Estimates for ideal, clean interfaces

| Formula | Functional | Remark | Work of separation [J/m²] |
|---|---|---|---|
| K(110)–VB(101) interface | ML-estimated r2SCAN+rVV10 | this method has passed no lab check, and failed one on pairs that react | 1.17 |
| RbF(100)/KZnF₃(100) junction | ML-estimated r2SCAN+rVV10 | - | 1.35 |
| HgIn(101̄4)/Co₂Si(100) junction | ML-estimated r2SCAN+rVV10 | - | 2.63 |
| Ti₃InN(111)/Na(100) junction | ML-estimated r2SCAN+rVV10 | - | 1.14 |
| CoSi(111)/HfB₂(0001) junction | ML-estimated r2SCAN+rVV10 | - | 5.37 |
| FeAl₆(100)/Pt₆Si₅(001) junction | ML-estimated r2SCAN+rVV10 | - | 3.02 |
| RuAl(110)/Ba₂Bi₂O₅(011) junction | ML-estimated r2SCAN+rVV10 | this method failed a lab check: work of separation | 1.4 |
| TaIr₃(100)/ZnSnP₂(100) junction | ML-estimated r2SCAN+rVV10 | this method failed a lab check: work of separation | 3.51 |
| AuZn(110)/YH₂(111) junction | ML-estimated r2SCAN+rVV10 | - | 1.99 |
| Cr(110) on TiO2-ended SrTiO3(001) (cubic perovskite structure) | ML-estimated r2SCAN+rVV10 | this method failed a lab check: a work of adhesion's change between two substrates | 2.2 |
| Fe(110)–HfC(110) interface | ML-estimated r2SCAN+rVV10 | this method has passed no lab check, and failed one on pairs that react | 4.75 |
| TiRu(100)/Pt₂Si(101) junction | ML-estimated r2SCAN+rVV10 | - | 4.08 |
| Ti₃AlC₂(0001)/MgF₂(101) junction | ML-estimated r2SCAN+rVV10 | this method failed a lab check: work of separation | 1.38 |
| ThTe(100)/TmN(100) junction | ML-estimated r2SCAN+rVV10 | this method failed a lab check: work of separation | 2.36 |
| DyH₂(110)/Ca₂ZnN₂(001) junction | ML-estimated r2SCAN+rVV10 | this method failed a lab check: work of separation | 1.29 |
| Rh₂P(111)/BiPO₄(0001) junction | ML-estimated r2SCAN+rVV10 | this method failed a lab check: work of separation | 0.94 |
| R32 Ni3S2(10-11) on I4/m Zr5Te4(100) | ML-estimated r2SCAN+rVV10 | - | 0.61 |
| P4/nmm PaAs2(001) on Fd-3m LaPt2(100) | ML-estimated r2SCAN+rVV10 | - | 2.2 |
| La(111)–ZrSi(210) interface | ML-estimated r2SCAN+rVV10 | this method has passed no lab check, and failed one on pairs that react | 2.25 |
| RuB₂(100)/SrMg₂N₂(0001) junction | ML-estimated r2SCAN+rVV10 | this method failed a lab check: work of separation | 2.42 |
| Pm-3m Pd3Sn(100) on P-3m1 HfTe2(0001) | ML-estimated r2SCAN+rVV10 | - | 1.45 |
| Ca₃BiN(100)/BAs(110) junction | ML-estimated r2SCAN+rVV10 | - | 1.64 |
| ThGe(100)/BaMgF₄(010) junction | ML-estimated r2SCAN+rVV10 | this method failed a lab check: work of separation | 0.79 |
| Pm-3m ScPt3(100) on P4/nmm LaSF(001) | ML-estimated r2SCAN+rVV10 | this method failed a lab check: work of separation | 1.89 |